Estimates for ideal, clean interfaces

Pm-3m LaCd(111) on P-31m BaSb2O6(11-20) by surrogate r²SCAN+rVV10 (remark: this method failed a lab check: work of separation) → ideal work of separation 3.72 J/m2